Estimates, from a fitted model

Columns: ML-estimated direct gap [eV]; ML-estimated thermal conductivity [W/(m K)]; ML-estimated formation enthalpy [eV/atom]; ML-estimated volume per atom [Å³]
EuNbS4 | 1.2, 1.8, -1.46, 22
RbV4O8 | 1.1, 2.3, -2.54, 11.6
Sc3AsSe3 | 1.2, 2.3, -1.77, 23
La2Na4Nb8O25 | 3.7, 1.3, -2.94, 13.1
Hg3BiSeI7 | 1.9, 0.27, -0.39, 38
LaCuTeLi | 1.3, 5.5, -0.88, 23
Ge0.78Sn0.22S | 1.4, 1.0, -0.40, 22
MgY2S4 | 3.0, 3.4, -2.18, 24
ErV6S8 | 0.45, 2.9, -1.29, 16.3
FeSiTe3 | 0.76, 1.9, -0.23, 27
BaMgSe2O8 | 6.0, 2.4, -1.85, 14.0
Li3CeN2 | 1.8, 3.9, -0.99, 11.9
Cd0.0111Zn0.9889Se | 2.6, 11, -0.85, 23
CaDyAgS3 | 2.9, 1.3, -1.82, 22
Pr0.9La0.1N | 1.1, 2.4, -1.60, 17.5
Nb3N5 | 1.6, 12, -0.96, 10.7
AuH9C5I3N | 2.2, 1.4, -0.05, 15.4
Mg2Al2S5 [#164] | 4.0, 3.8, -1.55, 19.5
Ga6GeSe5 | 1.9, 4.3, -0.70, 24
Nd2Sn1.88Pt0.12O7 | 4.4, 3.3, -2.84, 13.3
RbBaPS4 | 3.8, 1.0, -1.44, 28
MoGe0.001S1.999 | 1.9, 90, -1.00, 17.7
LaAs0.8648P0.0752 | 0.54, 2.2, -1.67, 29
MgAsO3 | 5.7, 4.9, -2.18, 12.3
SrBi12Se9S10 | 0.9, 0.65, -0.44, 27
Rb2AgTbBr6 | 4.2, 0.39, -1.83, 34
Sr0.5Ba0.5ErCuSe3 | 2.2, 1.1, -1.75, 25
NaBaP2S8 | 3.4, 0.9, -0.91, 25
Si0.026Ge0.966Mg0.008 | 1.0, 12, -0.01, 23
Cu0.94Cr0.06WO4 | 2.0, 3.5, -1.81, 11.1
NdP4HO12 | 8.0, 2.1, -2.61, 12.6
In2Ag2SeS3 | 1.6, 0.79, -0.51, 25